ML estimates for real and hypothetical materials (not calculations).

Within ML-r²SCAN+rVV10, Mn3As4Ir3Se3O12 (Cm) is found to have a hole eff. mass of 3 m₀.